ML-r2SCAN+rVV10 and r2SCAN predicts that InAl2BiSb2 (space group Imm2) has an electron effective mass including polaronic renormalisation of 0.056 m₀.
ML-r2SCAN meta-GGA gives GdCd2B4O8(BO3) (space group Pna21) an energy separation to the next valence band of the same spin of 0.000 eV.
ML-r2SCAN meta-GGA predicts that SrPt2ZnGa (space group I-4m2) has an average imaginary part of the interband relative permittivity (800–2500 nm) of 27.6.
ML-r2SCAN+U gives YFeSb2O6 (space group P-31c) a second-order elastic constant C12 of 67 GPa.